At the ML-hybrid DFT (HSE06) level, orthorhombic GaCdAgS3 [Fdd2] shows an optical dielectric constant of 5.5.

According to ML-DFT (r2SCAN), a dilute solid solution of phosphorus in cubic Mg [Fm-3m] has an impurity solution energy relative to its pure element of -0.7 eV.

At the ML-r²SCAN+rVV10 level, triclinic BaSb2F12 [P1] shows a valence-band hole effective mass of 28 m₀.

At the ML-DFT (r2SCAN) level, a-Zr-Si-P (22 at.% Si and 11 at.% P, balance Zr) (remark: a learned potential made the glass; the modulus is about 15% above a fully relaxed glass's) shows a Young's modulus of 127 GPa.

According to ML-r²SCAN+rVV10, the IrO2 (101)–Pt (111) interface (remark: this method failed a lab check) has a reversible work per unit area to separate the interface into two free surfaces of 2.4 J m-2.

At the ML-DFT (r2SCAN) level, YNi in contact with InAlP2 (110) shows an interface energy of -1.5 J m-2.

At the ML-DFT (r2SCAN) level, rhombohedral ZnCa4O5 [R-3m] (temperature: 300) shows a r2SCAN-BTE orientationally averaged lattice thermal conductivity at 300 K in the isotopically pure limit of 2.8 W/mK.

At the ML-hybrid DFT (HSE06) level, rhombohedral SnBa3Cl8 [R-3m] shows an estimated band gap of 4.3 eV.

At the ML-r²SCAN with HSE06's shift level, non-crystalline hafnium zirconium tantalum tungsten oxide (Hf0.43Zr0.32Ta0.17W0.08O2.165) (remark: a learned potential made the glass; this method failed a lab check) shows an estimated optical gap E_opt from Tauc extrapolation of 4.5 eV.

At the ML-DFT (r2SCAN) level, amorphous Sb20H10S70 (remark: a learned potential made the glass) shows a static dielectric constant of 12.

At the ML-r²SCAN+rVV10 level, a film of BeF2 (10-10) on Zr2Se (100) (remark: this method failed a lab check) shows a work per unit area to separate the interface into two free surfaces of 1.3 J m-2.

According to ML-DFT (r2SCAN), the tetragonal NiPrSb2 (101) surface [P4/nmm] has an O adsorption energy (r2SCAN) of -1.2 eV.

According to ML-r²SCAN with HSE06's shift, non-crystalline tin tungsten aluminum oxide (Sn0.64W0.29Al0.07O2.255) (remark: a learned potential made the glass; this method failed a lab check) has an estimated optical gap E_opt from Tauc extrapolation of 3.6 eV.

At the ML-r²SCAN+rVV10 level, P4/nmm Ba2OTe(001) on R-3c LaAlO3(10-14) (remark: this method failed a lab check) shows a work per unit area to separate the interface into two free surfaces of 0.5 J m-2.

At the ML-r²SCAN+U level, triclinic Ni6O11F [P1] shows a valence-band hole effective mass of 4 m₀.

According to ML-r²SCAN+rVV10 with HSE06 band edges, a lithium interstitial defect (Li_i) in monoclinic W2SeS3 [Pm] (remark: further charges may be stable) has an E(+/0) - E_VBM of 1.4 eV.

At the ML-r²SCAN with HSE06 band edges level, hafnium-site aluminum (Al_Hf) in cubic V2HfO7 [Pa-3] (remark: further charges may be stable) shows an E(0/−) - E_VBM of 1.1 eV.

According to ML-r²SCAN+U+rVV10, rhombohedral Ti3Sn2VP6O24 [R3] has a G-modulus of 42 GPa.

At the ML-DFT (r2SCAN) level, monoclinic MoMgO4 [C2/c] shows a valence-band hole effective mass of 2.7 m₀.

According to ML-DFT (r2SCAN), a crystalline NbWC2/a-HfSiO4 stack (remark: a learned potential made the glass) has an unrelaxed work of separation of 0.9 J m-2.

According to ML-r²SCAN+D3, non-crystalline Ge-Se-Te-Sb (31 at.% Se, 26 at.% Te and 10 at.% Sb, balance Ge) (remark: a learned potential made the glass) has an energy of formation per atom of -0.1 eV atom⁻¹.

According to ML-hybrid DFT (HSE06), a native oxygen interstitial (O_i) in tetragonal NbYO4 [I41/a] (remark: further charges may be stable) has an E(+/0) - E_VBM of 1.0 eV.

According to ML-r²SCAN+rVV10, monoclinic Cu3Y2As4 [P21/m] has a formation enthalpy of -0.8 eV atom⁻¹.

According to ML-hybrid DFT (HSE06), O on P's site in GaP [F-43m] (remark: further charges may be stable) has an E(+/0) - E_VBM of 1.3 eV.